Estimates for ideal, clean interfaces

[ML-predicted r2SCAN+rVV10] La(001)/LiTaO3(11−20) (lithium niobate structure) (remark: this method failed a lab check: a work of adhesion's change between two substrates): work of separation (WoS) = 1.72 J m-2
[ML-predicted r2SCAN+rVV10] cubic BP(100) on cubic Ar(111): work of interfacial separation = 0.11 J m-2
[ML-predicted r2SCAN+rVV10] fcc Co(100) on tetragonal Fe2B(101): work of interfacial separation = 4.7 J m-2
[ML-predicted r2SCAN+rVV10] Sr(111)/LiF(110) (rock salt structure) (remark: this method failed a lab check: a work of adhesion's change between two substrates): work of separation (WoS) = 0.52 J m-2